Surrogate-model predictions for possibly hypothetical materials (not calculations):

Ge/Al₀.₈₇₅Ga₀.₁₂₅As₀.₈₇₅P₀.₁₂₅ heterostructure, (001) orientation, at the in-plane lattice constant of Si
functional: ML-HSE06 + SOC
remark: this method failed a lab check
CBO (Al₀.₈₇₅Ga₀.₁₂₅As₀.₈₇₅P₀.₁₂₅ − Ge): -0.24 eV

non-crystalline silicon phosphorus oxynitride (Si₀.₉₆P₀.₀₄O₁.₀₉₆N₀.₆₁₆)
functional: ML-r2SCAN meta-GGA
remark: a learned potential made the glass
static relative permittivity εr: 5.39

AlHf₃N₂ (P6₃/mmc), (10-10) facet
functional: an ML model of the study of adsorption in HSE06 (starting from r2SCAN+rVV10's structures)
sulfur adsorption energy calculated with the HSE06 hybrid functional: -2.85 eV

W(110) on B-terminated TaB₂(0001) (aluminium diboride type)
functional: ML-r2SCAN+rVV10
remark: this method failed a lab check
work of separation: 5.20 J m-2

stannite SnHgCu₂Te₄, neutral missing mercury atom, Hg-rich conditions
functional: ML-r2SCAN+rVV10
energy of formation: 0.68 eV

Fe2HfGe (Fm-3m), (331) surface
functional: ML-r2SCAN meta-GGA
E_surf: 2.39 J m-2

GaFeF₅ (Immm)
functional: ML-r2SCAN+U, with HSE06's ε∞
static relative permittivity: 7.4

CO₂ (Pa-3), neutral missing oxygen atom, O-rich conditions
functional: ML-r2SCAN meta-GGA
energy of formation: 4.13 eV